BaTi₀.₅Ge₀.₅O₃–SrSnO₃ heterointerface on NdGaO₃(001)
functional: an ML model of a dielectric-dependent hybrid with spin–orbit coupling
remark: this method failed a lab check
VBM of the first layer relative to the second layer: 0.8 eV

Cu₂P₂SCl (Cmmm, No. 65)
functional: ML-r²SCAN
remark: without LO-TO splitting
highest phonon wavenumber at q = 0 (without LO–TO splitting): 520 1/cm

ML MoS₂ channel with an a-Nd₀.₆Sc₀.₄O₁.₅ dielectric
functional: ML-r2SCAN with hybrid band edges
remark: a learned potential made the glass; this method failed a lab check; 4f levels left out
conduction-band offset ΔEc (insulator relative to the semiconductor): 3.5 eV

CaNi₂Si₃ (C2/m, No. 12), (001) surface plane
functional: ML-r²SCAN
surface energy per unit area: 1.3 J m⁻²

In₀.₅Ga₀.₅P–Al₀.₅Ga₀.₅As heterointerface on Al₀.₇₅Ga₀.₂₅As(110)
functional: ML-HSE06 with spin–orbit coupling
remark: this method failed a lab check
VBM of the first layer relative to the second layer: -0.2 eV

Tm₁₄Ge₁₂S₂₇ (P3̄c1, No. 165)
functional: ML-r2SCAN+rVV10
remark: without LO-TO splitting
highest phonon wavenumber at q = 0 (without LO–TO splitting): 372 1/cm

hafnium (P6₃/mmc, No. 194), dilute P solute
functional: ML-r²SCAN
solution enthalpy referenced to the pure solute element: -0.8 eV

Zn2Cd4Cu3IBr2O6 (P-1)
functional: ML-r2SCAN+rVV10
valence-band hole effective mass: 3 m_e

ZrSiTe/ML BiOI junction
functional: ML-r2SCAN+rVV10 with HSE06 band edges
remark: this method failed a lab check
Schottky barrier to the conduction band: 0.1 eV

ScCo₃Ni₂ (P6/mmm, No. 191), (101̄0) surface plane
functional: ML-BEEF-vdW, on RPBE's structures
O adsorption energy (BEEF-vdW): -2.3 eV

K₀.₅Ag₀.₅NbO₃–BiAl₀.₅Y₀.₅O₃ heterointerface on KTa₀.₅Nb₀.₅O₃(001)
functional: an ML model of a dielectric-dependent hybrid with spin–orbit coupling
remark: this method failed a lab check
CBM of the second layer relative to the first layer: 1.0 eV

Si₀.₅₆₂₅Ge₀.₄₃₇₅–Si₀.₇₁₈₇₅Ge₀.₂₈₁₂₅ heterointerface on Si(110)
functional: ML-HSE06 with spin–orbit coupling
remark: this method failed a lab check
CBM of the second layer relative to the first layer: 0.0 eV

BaSrCdF₆ (P3̄1c, No. 163)
functional: ML-r2SCAN+U
CBM effective mass: 0.6 m_e

Al-Y-Si-O-N glass (cation ratio Al:Y:Si = 60:22:18, N/(N+O) = 0.24)
functional: ML-r²SCAN
remark: a learned potential made the glass
dielectric constant κ (static): 11

cubic CaTe(100)/orthorhombic perovskite YScO₃(001), lattice match 3
functional: ML-r2SCAN+rVV10 with HSE06 band edges
VBM of the film relative to the substrate: 2.2 eV

SiSrTiOx glass (Si:Sr:Ti = 79:11:10)
functional: ML-r²SCAN
remark: a learned potential made the glass
dielectric constant κ (static): 5.7

hafnium tin oxide glass (Hf₀.₉₅Sn₀.₀₅O₂)
functional: ML-r2SCAN with HSE06's shift
remark: a learned potential made the glass; this method failed a lab check
predicted Tauc gap: 5.2 eV

GaAs–In₀.₃₁₂₅Al₀.₆₈₇₅As₀.₂₅P₀.₇₅ heterointerface on In₀.₃₇₅Al₀.₆₂₅As(001)
functional: ML-HSE06 with spin–orbit coupling
remark: this method failed a lab check
CBM of the second layer relative to the first layer: 0.3 eV

Li2Si3O7 (Pbcm)
functional: ML-HSE
high-frequency dielectric constant: 2.3

Ca₆GeO₈ (Fm3̄m, No. 225)
functional: ML-GW (G₀W₀@r2SCAN)
predicted band gap: 5.4 eV

TlNbO₄ (P2/c, No. 13), native Tl interstitial (Tlᵢ)
functional: ML-HSE
remark: further charges may be stable
(+/0) level relative to the valence band maximum: 3.3 eV

Mg in hcp Co at 600 K
functional: ML-r²SCAN
grain-boundary segregation free energy ΔG_seg: -0.5 eV

In₀.₃₁₂₅Al₀.₆₈₇₅As–Zn₀.₁₈₇₅Cd₀.₃₁₂₅Mg₀.₅Se heterointerface on Zn₀.₅Mg₀.₅Se(001)
functional: ML-HSE06 with spin–orbit coupling
remark: this method failed a lab check
VBM of the first layer relative to the second layer: 1.0 eV

NaNi₃Al₄O₁₂ (Amm2, No. 38)
functional: ML-HSE
predicted band gap: 1.9 eV